Estimates, from a fitted model

ML-estimated thermal conductivity [W/(m K)]:
BeAl1.98Fe0.02O4 28
VS3 (P2_1/m, no. 11) 3.7
CdSnP1.6As0.4 3.6
VGaPd 6.6
Sm3Fe5O12 4.8
AgScTe2 1.0
In0.05Sc1.95O3 11
TiRhSb 14
AgNdSe2O8 1.4
Ca2HfO4 (I4/mmm) 4.2
NaAg9Te5 0.22
Al2PbO5 5.4
CsEr3ICl9 0.69
Zn3Si2Se6 2.6
Ti0.2V0.8CoSb 4.6
CeOPSe2 1.2